Surrogate-model predictions

Nd2O2Se(01-11) [P-3m1] on a NdS2(100) [P2_1/c] substrate | ML-estimated r²SCAN+rVV10 | work of separation 1.2 J/m²
Pm-3m SrTl(111) on Fm-3m Pt(111) | ML-estimated r²SCAN+rVV10 | work of separation 3 J/m²
P-42m AgIn5Se8(001) on Fm-3m CoO(100) | ML-estimated r²SCAN+rVV10 | work of separation 0.8 J/m²
AgInSe2(101) [I-42d] on a NaF(100) [Fm-3m] substrate | ML-estimated r²SCAN+rVV10 | work of separation 0.2 J/m²